Estimates for ideal, clean interfaces

- I-42m V3S(100) on Pm-3m SrZrO3(100): surrogate r2SCAN+rVV10 (remark: this method failed a lab check: work of separation) work of separation W_sep 2.1 J/m^2
- orthorhombic Cu2SnTe3(010) on top of γ-Ni(110): surrogate r2SCAN+rVV10 work of separation W_sep 2.5 J/m^2
- I4mm BaSrTi2O6(100) [perovskite (110)] on R-3 CaSnO3(10-14): surrogate r2SCAN+rVV10 work of separation W_sep 1.7 J/m^2
- Au(111)/MnP-type NiGe(111): surrogate r2SCAN+rVV10 (remark: this method has passed no lab check, and failed one on pairs that react) work of separation W_sep 2.2 J/m^2